{"compound": "AsMn3Ru", "space_group": "P2_12_12_1", "method": "ML-DFT (r2SCAN)", "shear modulus [GPa]": 53}
{"compound": "AgBa2Zn6", "space_group": "R-3c", "method": "ML-DFT (r2SCAN)", "shear modulus [GPa]": 12.3}
{"compound": "F6InTl", "space_group": "P1", "method": "ML-DFT (r2SCAN)", "shear modulus [GPa]": 22.2}
{"compound": "Au24PdP7Bi32", "space_group": "P1", "method": "ML-r²SCAN+rVV10", "shear modulus [GPa]": 16.3}
{"compound": "Y3Mg3GaAuZn", "space_group": "P-6", "method": "ML-DFT (r2SCAN)", "shear modulus [GPa]": 36.5}
{"compound": "P3S6Sn8Y4", "space_group": "I-43d", "method": "ML-DFT (r2SCAN)", "shear modulus [GPa]": 24.3}
{"compound": "MgSc3V4In2Bi6", "space_group": "P3m1", "method": "ML-DFT (r2SCAN)", "shear modulus [GPa]": 34.5}
{"compound": "Ir2Zn3Ga", "space_group": "I-4", "method": "ML-DFT (r2SCAN)", "shear modulus [GPa]": 56}
{"compound": "MgCuAs", "space_group": "Pnma", "method": "ML-DFT (r2SCAN)", "shear modulus [GPa]": 40.4}
{"compound": "In2Mg3MnY12", "space_group": "Immm", "method": "ML-DFT (r2SCAN)", "shear modulus [GPa]": 28.8}
{"compound": "Pd2RhSiSn2Y3", "space_group": "Amm2", "method": "ML-DFT (r2SCAN)", "shear modulus [GPa]": 49}
{"compound": "BaO11Ta2V2", "space_group": "P1", "method": "ML-DFT (r2SCAN)", "shear modulus [GPa]": 42.0}